VCs₂Se₂S (P4₂/m) by ML-r2SCAN+rVV10 → modulus of elasticity in shear 8.4 GPa
Pd₃P (Pmmn) by ML-DFT-r2SCAN → modulus of elasticity in shear 34.2 GPa
Ti3Fe9Ge4 (P21) by ML-DFT-r2SCAN → modulus of elasticity in shear 69 GPa
AgAcO2 (R-3m) by ML-r2SCAN+rVV10 → modulus of elasticity in shear 19.7 GPa
CaYAgSe2S (Cmcm) by ML-DFT-r2SCAN → modulus of elasticity in shear 25.0 GPa
Pt₇BiZnMg₇ (Amm2) by ML-DFT-r2SCAN → modulus of elasticity in shear 41.4 GPa
Zn₂Mg₃Sr (Cmcm) by ML-DFT-r2SCAN → modulus of elasticity in shear 19.8 GPa
Ba(IO₃)₂ (barium iodate) (Fdd2) by ML-DFT-r2SCAN → modulus of elasticity in shear 16.2 GPa
Zn₄Pd₄Zr₃ (Immm) by ML-DFT-r2SCAN → modulus of elasticity in shear 34.9 GPa
Au₈PdAl₂Zr₄Ba₅ (P4mm) by ML-DFT-r2SCAN → modulus of elasticity in shear 22.2 GPa
MgPr₂N (R3m) by ML-r2SCAN+rVV10 → modulus of elasticity in shear 23.1 GPa
Zr2CrCoTe8 (Imm2) by ML-DFT-r2SCAN → modulus of elasticity in shear 13.5 GPa
Sn2P2S6 (P21/c) by ML-DFT-r2SCAN → modulus of elasticity in shear 12.0 GPa
Sr₃TeSCl₂ (P1) by ML-r2SCAN+rVV10 → modulus of elasticity in shear 18.4 GPa
Au₃Mg₂Ag (P6/mmm) by ML-DFT-r2SCAN → modulus of elasticity in shear 29.8 GPa
HgZrMo3O12 (Pna21) by ML-DFT-r2SCAN → modulus of elasticity in shear 17.5 GPa
TaTi₂N₃ (P6₃/mmc) by ML-DFT-r2SCAN → modulus of elasticity in shear 208 GPa
Cs2ScIO6 (Fm-3m) by ML-DFT-r2SCAN → modulus of elasticity in shear 84 GPa
Ru4Pt3 (Pnma) by ML-DFT-r2SCAN → modulus of elasticity in shear 143 GPa
Ga₃ScY₄Si₄O₂₀ (P4mm) by ML-DFT-r2SCAN → modulus of elasticity in shear 72 GPa
AgPt₈La₃ (R3m) by ML-DFT-PBEsol → modulus of elasticity in shear 62 GPa
YPd3Au2 (Cmmm) by ML-DFT-PBEsol → modulus of elasticity in shear 54 GPa
Mg₁₉Ag₂Te₂₀ (P4̄m2) by ML-r2SCAN+rVV10 → modulus of elasticity in shear 13.0 GPa
GaNiCo₂N (P4/mmm) by ML-DFT-r2SCAN → modulus of elasticity in shear 95 GPa